# Values estimated by a neural network for known or invented materials (not first-principles results)

According to ML-r2SCAN+rVV10, a TiN (100) contact to 1L-MoSi2N4 has a unrelaxed work of separation of 0.53 J/m².

According to ML-r2SCAN+rVV10, an Au (100) contact to 1L-WSe2 has a unrelaxed work of separation of 0.70 J/m².

According to ML-r2SCAN+rVV10, monolayer HfSe2 on Tl(0001) has a unrelaxed work of separation of 0.55 J/m².

At the ML-r2SCAN+rVV10 level, a Bi (01-12) contact to 1L-SnS shows a unrelaxed work of separation of 0.43 J/m².